This document contains no calculations or measurements, only machine-learned estimates of what each named method would give. Some random noise has been added.

We consider the nearest-neighbour configuration of a single Sb atom replacing O and Si occupying one O site in θ-Al2O3, for which the surrogate HSE06 association energy (energy released on pairing, with all species neutral) is 0.2 eV.
For a single Co adatom next to a single Na adatom in monolayer WS2 (remark: all defects neutral), the pairwise binding energy expected from surrogate HSE06 is about 1.4 eV.
The surrogate HSE06 defect binding energy (pair and separate parts all uncharged, positive means bound) for Br substituting for O and Br substituting for O side by side in α-Al2O3 is -0.5 eV.
For the pair stabilization energy (energy saved by combining two neutral defects into a neutral complex) of an extra Au atom between lattice sites and Li at an interstitial site side by side in θ-Al2O3, surrogate HSE06 yields about 3.0 eV.
The surrogate HSE06 prediction for the binding energy (separated minus paired, all defects neutral) of the nearest-neighbour configuration of the Si_La substitutional defect and Ti at an interstitial site in LaAlO3 is about 5.6 eV.
Based on surrogate HSE06, the defect-pair binding energy (all species neutral, positive for attraction) for the 1NN complex of the S_i defect with Sb on the O sublattice in Y2O3 (Ia-3) is estimated at about 1.6 eV.
For Hf substituting for Mo paired with the Te-on-S substitution at nearest-neighbour distance in monolayer MoS2, the association energy (energy released on pairing, with all species neutral) at the surrogate HSE06 level of theory is 0.66 eV.
For substitutional Ba on the W site with one As atom in place of a host W atom as its nearest neighbour in monolayer WSe2, we find the surrogate HSE06 defect binding energy (pair and separate parts all uncharged, positive means bound) to be about 1.1 eV.
For a pair of adjacent defects in cubic BN comprising the Ta_i defect and the Mn interstitial (remark: all defects neutral), surrogate HSE06 gives the pairwise binding energy as 3.31 eV.
Method: surrogate HSE06; property: pairing energy (isolated neutral defects minus neutral pair, positive if bound); structure: SiC (P63mc) with an extra Ru atom between lattice sites sitting right next to an interstitial C atom; value: 2.11 eV.
The surrogate HSE06 prediction for the binding energy of an interstitial Cu atom and one Zn atom in an interstitial position side by side in α-Al2O3 (remark: all defects neutral) is about -0.40 eV.
